Values estimated by a neural network for real and hypothetical materials (not calculations):

When amorphous Na34Nb32Ga22Sn12 oxide is calculated with ML-r2SCAN+rVV10 (remark: a learned potential made the glass), the density ρ is 4.42 g cm⁻³.
When Ge$_{0.43}$S$_{0.33}$Se$_{0.24}$ glass is calculated with ML-r2SCAN+rVV10 (remark: a learned potential made the glass), the density ρ is 3.88 g cm⁻³.